| compound | symmetry | functional | remark | result |
|---|---|---|---|---|
| Al0.7Sc0.3O1.29N0.14 gate dielectric on 4H-SiC | - | ML-r2SCAN with hybrid band edges | a learned potential made the glass; this method failed a lab check | conduction band offset Ec(insulator) − Ec(semiconductor) 0.99 eV |
| Si (111)/NbRh interface, with Mg segregation | - | ML-r2SCAN with HSE06 band edges | this method failed a lab check | n-type Schottky barrier height 0.51 eV |
| SiO2 (001) (I-42d)/tetragonal Ba2OTe (001) heterojunction | - | ML-r2SCAN+rVV10 with HSE06 band edges | - | valence band offset Ev(film) − Ev(substrate) -4.08 eV |
| InCuCo2MnSi | R3m, No. 160 | ML-r2SCAN meta-GGA | - | Drude plasma energy ħΩ_p 4.67 eV |